Machine-learning estimates, not calculations

ML-r2SCAN+rVV10 run on LaSF(101)/Ba2ZnO3(001) finished: interface separation energy = 0.98 J/m2